None of the values below was calculated or measured; each is a machine-learned estimate of what the named method would yield. Some random noise has been added.

Q: What is the surrogate DFT-r2SCAN energy of segregation (dopant at the optimal interface site minus dopant in the semiconductor) for phosphorus substituting for Ge at the boundary between Ge(111) and a film of Hf₃Si₂ (remark: an idealized interface)? A: -1.64 eV.
Checked the surrogate DFT-r2SCAN interfacial segregation energy for an interstitial iron atom where a-Dy₀.₉Si₀.₁O₁.₅₅ meets SiGe(001) (remark: an idealized interface; a learned potential made the glass) and got -2.3 eV.
Checked the surrogate DFT-HSE06 pair binding energy for neutral defects (> 0 is attractive) for Al on W's site next to Bi on W's site in 2H-WS2 (P63/mmc) and got 0.7 eV.
Note on the Cu_i defect located at the SiGe(001)/a-La₀.₆Sc₀.₄O₁.₅ boundary (remark: an idealized interface; a learned potential made the glass): solute segregation energy (energy with the dopant at its preferred interface site less that with it in the semiconductor) with surrogate DFT-r2SCAN is -1.1 eV.
For an interface between Ta (bcc) and Si(001) containing a substitutional magnesium atom (remark: an idealized interface), surrogate DFT-r2SCAN gives the segregation energy (minimum dopant energy over interface sites minus its energy within the semiconductor) as about -3.2 eV.
The best-site segregation energy obtained with surrogate DFT-r2SCAN for an interstitial sodium atom at an interface site in the PdGe/Ge(111) stack (remark: an idealized interface) is -1.8 eV.
The surrogate DFT-HSE06 prediction for the binding energy (positive if they attract) (between neutral defects) of a defect pair of sulfur on the silicon site and the hydrogen interstitial in zinc-blende SiGe (ordered alloy phase) is 1.8 eV.
The interfacial work of separation for Pb(111) on MgO(110) (rock salt type) with 4.0 fluorine atoms per square nanometre between them (remark: not checked against measurements), according to surrogate DFT-r2SCAN, is 1.54 J/m².
Next is interstitial chromium at the interface between K (bcc) and SiGe(110) (remark: an idealized interface), where surrogate DFT-r2SCAN puts the best-site segregation energy at -1.46 eV.
We consider Ba on Ga's site next to S on Sb's site in zinc-blende GaSb (F-43m), for which the surrogate DFT-HSE06 association energy for neutral defects (> 0 is attractive) is about 2.5 eV.
The table lists the surrogate DFT-HSE06 complex binding energy for neutral defects (energy released on pairing) for a F_i-Cl_C pair in 3C-SiC (#216) as 3.41 eV.
If you need the separation energy per unit area (after relaxation, impurity kept on the side that minimizes the energy) for Co(0001) on ScPO₄(100) (zircon type) with carbon at 11.8 atoms per nm² trapped beneath the film (remark: this method failed a lab check: a work of adhesion's change between two substrates), surrogate r2SCAN+rVV10 gives 0.5 J/m².
According to surrogate DFT-r2SCAN, the relaxed separation energy per unit area for Au(111) deposited over 10.1 atoms of chlorine per square nanometre on TiN(001) (rock salt type) (remark: not checked against measurements) equals 0.0 J/m².
